{"formula": "GaNbO3", "sg": "C2/m", "case": "(10-1) surface, from the bulk band edges", "xc": "ML-hybrid DFT (HSE06)", "ionization energy [eV]": 5.8}
{"formula": "amorphous FeB (atomic ratio Fe:B = 52:48)", "xc": "ML-DFT (r2SCAN)", "remark": "a learned potential made the glass", "formation energy per atom (E_form) [eV/atom]": 0.0}
{"formula": "trititanium aluminide (0001) on top of tetragonal zirconia (101)", "xc": "ML-r2SCAN+rVV10 with HSE06 band edges", "remark": "this method failed a lab check", "n-SBH [eV]": 1.0}
{"formula": "Fm-3m PbS(100) on Cmc21 Sr2Nb2O7(010)", "xc": "ML-r2SCAN+rVV10", "remark": "this method failed a lab check", "separation work [J/m2]": 0.5}
{"formula": "IrScTi", "sg": "Ima2", "xc": "ML-DFT (r2SCAN)", "estimated band-gap energy [eV]": 0.0}
{"formula": "rubidium hexachloroplatinate (111) on top of HgCdTe2 (100) [zincblende (110)]", "xc": "ML-r2SCAN+rVV10 with HSE06 band edges", "ΔEv (Rb2PtCl6 relative to HgCdTe2) [eV]": -2.4}
{"formula": "NiAl(110) on ZnWO4(010) (wolframite structure)", "xc": "ML-r2SCAN+rVV10", "remark": "this method failed a lab check", "ideal work of separation (W_sep) [J/m2]": 0.8}
{"formula": "Fm-3m Yb(100) on R-3m B6O(01-12)", "xc": "ML-r2SCAN+rVV10 with HSE06 band edges", "remark": "this method failed a lab check", "n-SBH [eV]": 1.0}
{"formula": "Eu2Y3Zn22Ag2", "sg": "P4/nmm", "xc": "ML-DFT (r2SCAN)", "intrinsic resistivity at 300 K [μΩ·cm]": 38}
{"formula": "B6Ba2Rh21", "sg": "Fm-3m", "case": "(111) surface", "xc": "ML-DFT (r2SCAN)", "specific surface energy [J/m2]": 1.6}
{"formula": "hexagonal cadmium sulfide (11-20) on top of magnesium cyanamide (01-12)", "xc": "ML-r2SCAN+rVV10 with HSE06 band edges", "ΔEv (CdS relative to MgCN2) [eV]": 0.1}
{"formula": "Sr3(AsO4)2", "sg": "P21/c", "case": "Li on Sr's site, in the growth that favours it most", "xc": "ML-r2SCAN with HSE06 band edges", "remark": "further charges may be stable", "formation energy ΔEf with the Fermi level at the center of the bandgap [eV]": 0.6}